Approximate values from a learned model for possibly hypothetical materials (not simulated directly)

We ran ML-HSE06 + SOC on the Ga$_{0.75}$Al$_{0.25}$As–In$_{0.6875}$Al$_{0.125}$Ga$_{0.1875}$As$_{0.1875}$P$_{0.8125}$ heterointerface, coherently strained to (001)-oriented InP (remark: this method failed a lab check) and found that its CBO (second layer − the first layer) is -0.01 eV.